Estimated by a model fitted to DFT

According to ML-predicted r2SCAN+rVV10, a film of Cmcm NbB(010) on Fm-3m K2Te(110) (remark: this method failed a lab check: work of separation) has a work of separation of 0.96 J m⁻².
According to ML-predicted r2SCAN+rVV10, Pnnm FeP2(101) on Amm2 KNbO3(100) has a work of separation of 0.43 J m⁻².
At the ML-predicted r2SCAN+rVV10 level, a film of P6/mmm MgB2(10-11) on R-3m RbLaSe2(0001) (remark: this method failed a lab check: work of separation) shows a work of separation of 0.34 J m⁻².
According to ML-predicted r2SCAN+rVV10, a film of P63/mmc Hf(10-10) on R-3m PdCoO2(01-15) has a work of separation of 4.97 J m⁻².
According to ML-predicted r2SCAN+rVV10, a film of P6/mmm YB2(10-11) on P4/nmm BaHI(001) (remark: this method failed a lab check: work of separation) has a work of separation of 0.57 J m⁻².
At the ML-predicted r2SCAN+rVV10 level, a film of Im-3m W(110) on P6/mmm AlB2(10-12) shows a work of separation of 4.09 J m⁻².
At the ML-predicted r2SCAN+rVV10 level, Fd-3m Ti2C(100) on P21/c Co2Al9(001) shows a work of separation of 3.7 J m⁻².
According to ML-predicted r2SCAN+rVV10, a film of Fd-3m Ti2C(111) on I41/amd NbBO4(100) (remark: this method failed a lab check: work of separation) has a work of separation of 4.03 J m⁻².